crystal, theory, remark, EWF [eV]
"crystalline Sr gate on a-Al2O3, with 7 interfacial O atoms per nm²", ML-r²SCAN, a learned potential made the glass; this method failed a lab check, 3.19
"largely disordered Tl3Hf gate on a-Al2O3, with 2 interfacial O atoms per nm²", ML-r²SCAN, a learned potential made the glass; this method failed a lab check, 3.88